A machine-learned model estimated all of the following values to approximate the stated functional; they are not calculations or measurements. Some random noise has been added.

This section concerns substitutional As at the Si(110) face beneath a layer of ScGe (remark: an idealized interface), whose segregation energy per dopant atom in estimated r2SCAN is about -1.01 eV.
The estimated r2SCAN value of the interfacial segregation energy (energy at the preferred interface site, taking the semiconductor interior as zero) for Gd3Si5 on Si(110) with Sb at a site normally held by Si at the interface (remark: an idealized interface) is -1.00 eV.
Method: estimated r2SCAN; property: segregation energy per atom (most stable interface position minus a position inside the semiconductor); structure: an interface between NiGa and SiGe(001) containing one Se atom in place of a host Si atom (remark: an idealized interface); value: -1.3 eV.
The estimated r2SCAN number for the best-site segregation energy (interface minus semiconductor interior) of the Na_i defect located at the Si(110)/GdSi2 boundary (remark: an idealized interface) is about -1.8 eV.
Next is an interface between LaH2 and Si(111) containing an interstitial O atom (remark: an idealized interface), where estimated r2SCAN puts the segregation energy (best interface site versus semiconductor bulk, negative values favour pile-up) at -2.7 eV.
With estimated r2SCAN, the interfacial segregation energy for substitutional In on the Si site where Pt (fcc) meets Si(111) (remark: an idealized interface) is about -2.24 eV.
Property: best-site segregation energy (interface minus semiconductor interior); system: one As atom in place of a host Si atom at the interface that SiGe(001) forms with NbNi3 (remark: an idealized interface); estimated r2SCAN value: about -0.8 eV.
In the estimated r2SCAN description of an interstitial F atom located at the Si(001)/Lu (hcp) boundary (remark: an idealized interface), the interfacial dopant segregation energy is about -3.0 eV.
The table lists the estimated r2SCAN segregation energy (dopant energy at the best interface site minus that inside the semiconductor) for vanadium at an interstitial site where Pt2Ge (Fe2P type) meets Si(001) (remark: an idealized interface) as about -1.94 eV.
Note on one N atom in place of a host Ge atom located at the Ge(110)/Be (hcp) boundary (remark: an idealized interface): interface segregation energy (referenced to the dopant inside the semiconductor, negative if the best interface site attracts it) with estimated r2SCAN is -2.6 eV.
Based on estimated r2SCAN, the best-site segregation energy for the HfMo2 (relaxed from COD 1522747)/Si(001) interface with the Co_i defect (remark: an idealized interface) is estimated at about -2.5 eV.
Within estimated r2SCAN, the segregation energy (best interface site versus semiconductor bulk, negative values favour pile-up) for Te at a site normally held by Si at the amorphous Ga2O3/Si(001) interface (remark: an idealized interface; a learned potential made the glass) comes to -1.3 eV.
